These calculated values have been blurred a little, so none is exact

approximate HSE06 gives gallium replacing an arsenic atom paired with an In_Ga substitution in zinc-blende GaAs a binding energy (positive if they attract) (between neutral defects) of 0.25 eV.
approximate HSE06 predicts that an empty O lattice site as a nearest neighbour of Al at a site normally held by Sc in bixbyite Sc2O3 has a binding energy for all-neutral constituents of 0.5 eV.
approximate HSE06 predicts that Ca on Ga's site next to a vacancy of Ga in wurtzite GaN [P63mc] (remark: Ca_Ga–v_Ga can rearrange into a lower defect) has a binding energy of the -3 complex of -0.01 eV.
approximate HSE06 gives the Ge_Zr-Nb_Zr pair in monoclinic ZrO2 a ε(-2/-3) above the valence band maximum of 4.64 eV.